# Properties predicted by machine learning

With an ML model of a dielectric-dependent hybrid + SOC, we obtain for the silver tantalate/CaZrxTi1−xO3 (x = 0.75) heterojunction, strained to KSbO3 (001) (remark: this method failed a lab check) a CBO (CaZr0.75Ti0.25O3 relative to AgTaO3) of 0.87 eV.
Calculations on Fe2NiSn [P3m1] with ML-r2SCAN yield an enthalpy of formation of 0.04 eV atom⁻¹.
Calculations on O3Rh [P4/nmm] with ML-r2SCAN yield an enthalpy of formation of -0.41 eV atom⁻¹.
With ML-r2SCAN, we obtain for F6GaSc [R-3] an ε_elec from r2SCAN of 2.17.
With ML-RPBE, we obtain for ordered Ta0.8Nb0.2Rh(102) surface [P4/mmm] an adsorption energy of atomic nitrogen at the GGA-RPBE level of -2.00 eV.
With ML-r2SCAN+rVV10, we obtain for amorphous Si41K33P20Rb6 oxide (remark: a learned potential made the glass) a ΔE_f of -2.67 eV atom⁻¹.
With ML-r2SCAN, we obtain for Ga2MgTi2 [P4/mbm] a G-modulus of 71 GPa.
Calculations on the In0.4375Ga0.5625As0.75P0.25/Al0.375Ga0.625As0.875Sb0.125 heterojunction, strained to InP (001) with ML-HSE06 + SOC (remark: this method failed a lab check) yield a VBO (In0.4375Ga0.5625As0.75P0.25 relative to Al0.375Ga0.625As0.875Sb0.125) of -0.10 eV.
Calculations on a-Fe–Hf–Ni (63 at.% Fe, 21 at.% Hf and 16 at.% Ni) with ML-r2SCAN (remark: a learned potential made the glass; the modulus is about 15% above a fully relaxed glass's) yield a tensile modulus of 129 GPa.
Calculations on amorphous silica with a Rh3Fe overlayer with ML-r2SCAN (remark: a learned potential made the glass; this method failed a lab check) yield an effective work function (EWF) of 4.61 eV.
With ML-r2SCAN+rVV10 with HSE06 band edges, we obtain for cubic HoTl(100)/tetragonal cadmium tin phosphide (110) (remark: this method failed a lab check; 4f levels left out) an electron Schottky barrier of 0.25 eV.
With ML-r2SCAN+U, we obtain for CuO2Pd(11-1) surface [C2] (from the bulk band edges) an ionisation energy of 5.48 eV.
With ML-HSE06, we obtain for N2ScY [Pna2_1] an ion-clamped dielectric constant of 5.71.
Calculations on the cubic strontium oxide (100)/silicon carbide (100) (F-43m) heterojunction with ML-r2SCAN+rVV10 with HSE06 band edges yield a VBO (SrO relative to SiC) of -1.62 eV.
With ML-r2SCAN, we obtain for Fe2H5Sc [Fdd2] a G-modulus of 65 GPa.
Calculations on a-Fe–Co–Si (59 at.% Fe, 22 at.% Co and 19 at.% Si) with ML-r2SCAN (remark: a learned potential made the glass; the modulus is about 15% above a fully relaxed glass's) yield a tensile modulus of 162 GPa.